Machine-learning estimates for known or invented materials.

[ML-r2SCAN] RhCo7TiTa4Hf7 (#164): estimated band gap = 0.00 eV
[ML-r2SCAN] Be4CdS5 (#160): estimated band gap = 2.45 eV
[ML-r2SCAN] V3Si4As2 (Cmm2): Drude plasma energy ħΩ_p = 2.25 eV
[ML-r2SCAN] MgLu2S4 (P41212), (001) surface: surface energy γ = 0.73 J/m²
[ML-r2SCAN] Ti4P3 on AlP(110): specific interface energy γ_i = 1.16 J/m²
[ML-r2SCAN] ordered Ca2Mg0.5Zn0.5 (#216): incompressibility = 24.4 GPa
[ML-HSE06 + SOC] GaSb/In0.6875Ga0.3125As0.5625P0.4375 heterostructure, (001) orientation, at the in-plane lattice constant of InAs0.25P0.75 (remark: this method failed a lab check): conduction band offset E_c(second layer) − E_c(first layer) = -0.76 eV
[ML-r2SCAN] PtZn2Ge (#127): shear modulus μ = 31.5 GPa
[ML-PBEsol] BaCoO3 (Pm-3m): electrical resistivity at 300 K = 38.5 μΩ cm
[ML-r²SCAN+rVV10] Mg2GeSe4 (Pnma), (001) surface: surface energy γ = 0.53 J/m²
[ML-r2SCAN] Ru12Ca2P7 (#174), Ca_P + P_Ca antisite pair, charge: 0: formation energy of a close antisite pair = 3.73 eV
[ML-r2SCAN] YSbOCr (#129): E_f = -1.83 eV per atom
[an ML model of a dielectric-dependent hybrid + SOC] β-AlIn0.5Ga0.5O3/β-AlGaO3 on β-In0.25Ga1.75O3(001) (remark: this method failed a lab check): conduction band offset E_c(second layer) − E_c(first layer) = 0.61 eV
[ML-r²SCAN+D3] a-Ge44As19Sb15S22 (remark: a learned potential made the glass): energy of formation per atom = -0.02 eV per atom
[ML-r²SCAN with hybrid band edges] amorphous Sr0.8Al0.2O1.1 on SiGe (remark: a learned potential made the glass; this method failed a lab check): conduction band offset (CBO, the insulator relative to the semiconductor) = 1.60 eV
[ML-r2SCAN] YSc8Cu4 (I4/mmm), (321) surface: surface energy γ = 1.36 J/m²
[ML-r2SCAN] RbMg4As3 (P4/mmm), temperature: 300: isotopically pure average lattice thermal conductivity at 300 K (r2SCAN, BTE) = 2.42 W/(m K)
[ML-r²SCAN+rVV10] Sn18Bi2As3P4Pd3Se6 (#156): incompressibility = 49.9 GPa
[ML-r2SCAN] Co9Cr2Zr (#71): incompressibility = 166 GPa
[ML-r2SCAN] (100) La5Ca35Ge16P8 surface (#83): electron work function = 2.69 eV
[ML-r2SCAN] Sn2BaO5 (#64): effective mass of holes = 3.4 mₑ
[ML-r²SCAN+rVV10] amorphous Zn35Zr31Co18Hf16 oxide (remark: a learned potential made the glass): ΔE_form = -2.82 eV per atom
[ML-r²SCAN with HSE06 band edges] Al2MgSe4 (#6), Se_Mg center, under the most favorable growth conditions for the defect (remark: further charges may be stable): formation energy (E_F = E_g/2) = 1.17 eV
[ML-r2SCAN] RaCuScSeS2 (Cmcm): effective mass of holes = 0.72 mₑ
[ML-r²SCAN+rVV10] Mo(110) contact to ML ZrS2: work of separation without relaxation = 2.50 J/m²
[ML-r²SCAN+rVV10 with HSE06 band edges] cubic Ni(100) on top of cubic Li3Sb(110) (remark: this method failed a lab check): electron barrier height = 0.34 eV
[ML-r2SCAN] a-(PbO)0.693(Nb2O5)0.136(SiO2)0.17 (remark: a learned potential made the glass): static dielectric constant = 20.1
[ML-r2SCAN] Sn3Hg2Sr3 (#63): estimated band gap = 0.00 eV
[ML-PBEsol] La2Si17 (R-3m): incompressibility = 86 GPa
[ML-r2SCAN] Ac4BaO7 (#36): isotopically pure average lattice thermal conductivity at 300 K (r2SCAN, BTE) = 1.92 W/(m K)
[ML-r²SCAN+rVV10 with HSE06 band edges] Ga4Sb3As (I-42m), Si on Ga's site, in the growth that favours it most (remark: further charges may be stable): formation energy (E_F = E_g/2) = 0.75 eV
[ML-HSE06] ZnO (zinc oxide) (#186), F_O center (remark: further charges may be stable): E(+1/0) - E_VBM = 2.49 eV